ML-DFT-r2SCAN predicts that the Sb3Be/amorphous HfSiO4 interface (remark: a learned potential made the glass) has an unrelaxed W_sep of 0.81 J m-2.